Within ML-r2SCAN, Al7V3Ga14Fe7B in P-3m1 is found to have an electronic DOS g(EF) of 0.322 per eV per atom.
Ta3SbPb4O14 in P3121 was studied in ML-r2SCAN, where its hole Fröhlich coupling constant equals 3.7.
Within ML-r2SCAN, HgZnSe2 in P-4m2 is found to have an in-plane (ab) electron effective mass of 0.053 mₑ.
Within ML-r2SCAN, Ca7CdZn8O16 in Cm (300 K) is found to have a 4ph percentage of the scattering rate of heat-carrying modes of 10.3.